Machine-learning estimates for materials that may not exist (not simulated directly).

Task: estimate the ML-r2SCAN+rVV10 with HSE06 band edges result for the GaSb(110)/NiFe2O4(100) [spinel (110)] interface.
Answer: barrier height for holes going from GaSb to NiFe2O4 1.57 eV

Task: estimate the ML-r2SCAN+rVV10 with HSE06 band edges result for the AlAs(110)/Bi2Se3(0001) interface.
Answer: barrier height for holes going from AlAs to Bi2Se3 0.31 eV

Q: What does ML-r2SCAN+rVV10 with HSE06 band edges give for Fm-3m CaTe(100) on P212121 GeF2(011)?
A: The barrier height for holes going from CaTe to GeF2 is 2.59 eV.

Q: What does ML-r2SCAN+rVV10 with HSE06 band edges give for the Ar(110)/InP(111)B interface?
A: The barrier height for holes going from Ar to InP is -6.00 eV.

Q: What does ML-r2SCAN+rVV10 with HSE06 band edges give for the LiO(10-12)/Pb2OClF(010) interface?
A: The barrier height for holes going from LiO to Pb2OClF is 0.16 eV.

Task: estimate the ML-r2SCAN+rVV10 with HSE06 band edges result for F-43m GaAs(110) on Pn-3m Cu2O(110).
Answer: barrier height for holes going from GaAs to Cu2O 0.38 eV

Q: What does ML-r2SCAN+rVV10 with HSE06 band edges give for the YF3(101)/BaAl2O4(0001) interface?
A: The barrier height for holes going from YF3 to BaAl2O4 is -3.05 eV.

Q: What does ML-r2SCAN+rVV10 with HSE06 band edges give for the PbBrF(001)/BaO(100) interface?
A: The barrier height for holes going from PbBrF to BaO is -2.71 eV.

Task: estimate the ML-r2SCAN+rVV10 with HSE06 band edges result for the SrBiO3(010)/AlInP2(100) [zincblende (110)] interface.
Answer: barrier height for holes going from SrBiO3 to AlInP2 -0.29 eV

Task: estimate the ML-r2SCAN+rVV10 with HSE06 band edges result for the FeAs2(010)/Ba3Ti2O7(001) [I4/mmm] interface, lattice match 2.
Answer: barrier height for holes going from FeAs2 to Ba3Ti2O7 -0.25 eV

Task: estimate the ML-r2SCAN+rVV10 with HSE06 band edges result for the La2TiO5(001)/As2Se3(010) interface.
Answer: barrier height for holes going from La2TiO5 to As2Se3 -1.27 eV

Q: What does ML-r2SCAN+rVV10 with HSE06 band edges give for the HgCdTe2(100) [zincblende (110)]/ZrGeTe4(010) interface?
A: The barrier height for holes going from HgCdTe2 to ZrGeTe4 is -0.33 eV.

Task: estimate the ML-r2SCAN+rVV10 with HSE06 band edges result for the Zn3P2(001)/CsCl(100) interface.
Answer: barrier height for holes going from Zn3P2 to CsCl 4.31 eV

Task: estimate the ML-r2SCAN+rVV10 with HSE06 band edges result for Pbcn CaB2O4(101) on P21/c SrNb2O6(010).
Answer: barrier height for holes going from CaB2O4 to SrNb2O6 -0.13 eV

Task: estimate the ML-r2SCAN+rVV10 with HSE06 band edges result for I4/mcm SrS2(100) on I-42d CuBSe2(110).
Answer: barrier height for holes going from SrS2 to CuBSe2 -0.07 eV

Task: estimate the ML-r2SCAN+rVV10 with HSE06 band edges result for the KPrS2(10-14)/PbF2(110) interface (remark: 4f levels left out).
Answer: barrier height for holes going from KPrS2 to PbF2 2.21 eV